{"formula": "orthorhombic Sr₂SiO₄", "sg": "Imma", "case": "(110)-oriented surface", "xc": "ML-r2SCAN", "surface energy γ [J/m^2]": 0.87}
{"formula": "tetragonal NOClF₄", "sg": "I4cm", "case": "(211)-oriented surface", "xc": "ML-r2SCAN+rVV10", "surface energy γ [J/m^2]": 0.18}
{"formula": "trigonal Zr₂TiGa₃", "sg": "P3̄m1", "case": "(101̄0)-oriented surface", "xc": "ML-r2SCAN", "surface energy γ [J/m^2]": 1.64}
{"formula": "In3AlP4", "sg": "I-42m", "case": "(211) surface", "xc": "ML-r2SCAN+rVV10", "surface energy γ [J/m^2]": 1.08}
{"formula": "monoclinic Cs₂(O₂)Br", "sg": "C2/m", "case": "(101̄)-oriented surface", "xc": "ML-r2SCAN", "surface energy γ [J/m^2]": 0.11}
{"formula": "tetragonal SiNbRu₂", "sg": "P4/mmm", "case": "(111)-oriented surface", "xc": "ML-PBEsol", "surface energy γ [J/m^2]": 1.93}
{"formula": "tetragonal ordered Mg₀.₅Hg₀.₂₅Cd₀.₂₅S", "sg": "I4̄2m", "case": "(001)-oriented surface", "xc": "ML-r2SCAN", "surface energy γ [J/m^2]": 0.58}
{"formula": "tetragonal LaRuSi₃", "sg": "I4mm", "case": "(100)-oriented surface", "xc": "ML-r2SCAN", "surface energy γ [J/m^2]": 1.32}
{"formula": "tetragonal ordered HgSn₀.₅Si₀.₅As₂", "sg": "I4̄", "case": "(100)-oriented surface", "xc": "ML-r2SCAN", "surface energy γ [J/m^2]": 0.55}
{"formula": "orthorhombic Sc₃GaC₃", "sg": "Pnma", "case": "(100)-oriented surface", "xc": "ML-r2SCAN", "surface energy γ [J/m^2]": 1.50}
{"formula": "hexagonal La₂Y", "sg": "P6₃/mmc", "case": "(101̄0)-oriented surface", "xc": "ML-r2SCAN+rVV10", "surface energy γ [J/m^2]": 0.97}
{"formula": "TlPbHfTaO6", "sg": "Aem2", "case": "(100) surface", "xc": "ML-r2SCAN", "surface energy γ [J/m^2]": 0.81}